Estimated by a model fitted to DFT

At the ML-predicted HSE06 level, the Ge_Si-O_C complex in 3C-SiC (space group F-43m) shows a binding energy for all-neutral constituents of 0.31 eV.

At the ML-predicted HSE06 level, the W_In-Na_i pair in crystalline InGaZnO4, with Ga and Zn ordered in rows shows a binding energy associated with W_In(+3) + Na_i(+1) → W_In–Na_i(+4) of -0.86 eV.

According to estimated HSE06, Hf on Zr's site next to Lu on Zr's site in monoclinic ZrO2 has a neutral binding energy of 0 eV.

At the estimated HSE06 level, interstitial H next to interstitial Na in α-quartz GeO2 shows a binding energy for H_i(-1) + Na_i(+1) → H_i–Na_i(0) of 1.76 eV.

According to ML-predicted HSE06, a Na interstitial beside interstitial H in monoclinic HfO2 has a binding energy at E_F = the host's own trapped hole's level of -0.09 eV.

At the ML-estimated HSE06 level, C at an interstitial site as a nearest neighbour of an extra F atom between lattice sites in germanium shows a binding energy of the complex formed via C_i(+1) + F_i(-1) → C_i–F_i(0) of 1.26 eV.

According to ML-estimated HSE06, the 1NN complex of one Sb atom in place of a host Si atom with a single Cr interstitial in silicon has a binding energy (positive if they attract) (Fermi level at the valence band's top) of -0.36 eV.

According to surrogate HSE06, the Sc-on-Si substitution and a single Si atom replacing O side by side in alpha-quartz SiO2 has a binding energy at E_F = the valence band's top of 7.02 eV.

According to ML-HSE06, a Sc atom occupying a Ga site next to interstitial K in wurtzite GaN (space group P63mc) has a binding energy (positive if they attract) (Sc_Ga(0) + K_i(+1) → Sc_Ga–K_i(+1)) of 0.15 eV.

According to ML-HSE06, the nearest-neighbour configuration of a single S atom replacing As and Ca at a site normally held by Ga in zinc-blende GaAs (space group F-43m) has a binding energy (positive if they attract) (between neutral defects) of 2.17 eV.

According to ML-predicted HSE06, Na on Si's site next to Nb on Si's site in Si2N2O (space group Cmc21) has a binding energy (positive if they attract) (Na_Si(-1) + Nb_Si(+1) → Na_Si–Nb_Si(0)) of 1.64 eV.

At the surrogate HSE06 level, Mn on In's site next to Na on In's site in zinc-blende InP shows a binding energy (positive if they attract) (between neutral defects) of 0.7 eV.

According to ML-HSE06, K on Ga's site next to Ti on Ga's site in zinc-blende GaSb (space group F-43m) has a binding energy when E_F lies at the conduction band's bottom of 0.52 eV.

At the ML-HSE06 level, Cl on O's site next to interstitial Fe in tetragonal rutile SnO2 shows a binding energy in the neutral charge state of 0.11 eV.

At the surrogate HSE06 level, Hf on Al's site next to Te on N's site in wurtzite AlN shows a binding energy for Hf_Al(+1) + Te_N(+2) → Hf_Al–Te_N(+3) of -0.78 eV.

At the estimated HSE06 level, Si in place of one Al atom paired with a Si atom occupying an Al site in α-Al2O3 shows an energy gain upon Si_Al(+1) + Si_Al(+1) → Si_Al–Si_Al(+2) of -0.4 eV.

At the estimated HSE06 level, the first-neighbour pair formed by the C interstitial and Ti on the W sublattice in bulk 2H-WS2 shows a complex binding energy for total charge 0 of 2.38 eV.

According to ML-predicted HSE06, aluminum replacing a gallium atom paired with an In_Ga substitution in cubic GaP has a binding energy of the pair in charge state 0 of 0.02 eV.

According to surrogate HSE06, a Cr atom at an interstitial site beside a vacant Ca site in cubic CaF2 has a binding energy for v_Ca(-2) + Cr_i(0) → v_Ca–Cr_i(-2) of 0.63 eV.

At the ML-HSE06 level, the Be_Mo-Cl_S pair in 2H-MoS2 (space group P63/mmc) shows a pair binding energy for a Fermi level at the valence band's top of 1.06 eV.

According to ML-HSE06, B on Hf's site next to Mg on Hf's site in hafnon, HfSiO4 has a charge-conserving binding energy for B_Hf(0) + Mg_Hf(-2) → B_Hf–Mg_Hf(-2) of 0.55 eV.